# Output of a DFT surrogate for materials that may not exist

According to ML-r2SCAN meta-GGA, a (102)-oriented tantalum(V) oxide surface (space group P2$_{1}$) (from the bulk band edges) has an ionization potential of 7.71 eV.